Approximate values: calculated results with some random noise added.

With exchange and correlation described by approximate DFT (r2SCAN), the energy difference ΔE for Si-site substitution in the first Si₀.₇₅Ge₀.₂₅ atomic layer, measured from the main interface site for N in place of Ge or Si at the interface of Si on Si0.75Ge0.25(001) (1.66×10¹⁴ per cm²) (remark: another sort of site lies lower; the alloy is an ordered stand-in; a nearly equal site gives another shift) is about 0.1 eV.
Modelling S on O's site next to interstitial O in monoclinic HfO2 (P21/c) (remark: S_O–O_i(+2) has rearranged away from the named sites) with approximate DFT (r2SCAN), one finds that the metastable (2+/+) CTL above the VBM is about 3.05 eV.
We consider a Mo₀.₅W₀.₅Te₂/WS₂ heterobilayer, for which the approximate r2SCAN+rVV10 with HSE06 band edges conduction band offset (top layer relative to the bottom layer) is about -0.19 eV.
Note that the approximate DFT (r2SCAN) single-vacancy formation energy for the Ti–vacancy pair moving on the Au sublattice in Au is 0.54 eV.
Density functional theory with approximate r2SCAN with HSE06 band edges puts the n-type Schottky barrier height for a Zr₂Ga contact to GaN (000-1) (remark: this method failed its lab check) at about 0.7 eV.
For interstitial H diffusion in bulk 2H-MoS₂ (1- charge state), approximate DFT (r2SCAN) gives the migration barrier in the (0 0 1) plane as about 0.06 eV.
Result for a Li dopant on a Ga site neighboring an As dopant on a N site in GaN (remark: As_N–Li_Ga can rearrange into a lower defect), approximate hybrid DFT (HSE06) level, Eb for EF at the CBM (isolated defects minus complex): about 0.3 eV.
System: the In vacancy neighboring a P antisite on the In site in InP (remark: P_In–v_In can rearrange into a lower defect); functional: approximate hybrid DFT (HSE06); (0/-) CTL below the CBM: about 0.88 eV.
Using approximate hybrid DFT (HSE06), we find that the substitutional impurity energy on the silicon site in the bulk region of Si₀.₇₅Ge₀.₂₅, referenced to the principal interface site for Pb incorporated on Ge or Si sites at the boundary between the Si₀.₇₅Ge₀.₂₅ layer and the underlying Si(110) (1.19·10¹⁴ at./cm²) (remark: the alloy is an ordered stand-in) is about 0.08 eV.
Checked the approximate hybrid DFT (HSE06) metastable (2+/+) CTL above the VBM for the H interstitial neighboring an As dopant on a Si site in zinc-blende Si₀.₅Ge₀.₅ (ordered alloy structure) (remark: As_Si–H_i can rearrange into a lower defect) and got 0.83 eV.
